Estimates for ideal, clean interfaces

compound, method, remark, work of separation (WoS) [J/m^2]
Fm-3m Ag(111) on I4/m Ti4O5(101), ML-predicted r2SCAN+rVV10, -, 2.24
hexagonal Ru2B3(10-12)/orthorhombic YGe(001), ML-predicted r2SCAN+rVV10, -, 2.74
Pmmn Cu3Sn(021) on Pnma BeAl2O4(100), ML-predicted r2SCAN+rVV10, this method failed a lab check: work of separation, 1.43
orthorhombic Nb3B4(101)/cubic Ir(110), ML-predicted r2SCAN+rVV10, -, 5.54
Pnma NiSi(111) on Pm-3m TbMg(100), ML-predicted r2SCAN+rVV10, -, 3.5
Im-3m Nb(111) on Cmc21 ZrGeTe4(010), ML-predicted r2SCAN+rVV10, this method failed a lab check: work of separation, 2.5
orthorhombic Nb2B3(111)/rhombohedral CaSnF6(11-20), ML-predicted r2SCAN+rVV10, this method failed a lab check: work of separation, 1.37
tetragonal VNi3(001)/cubic CuBr(100), ML-predicted r2SCAN+rVV10, this method failed a lab check: work of separation, 2.08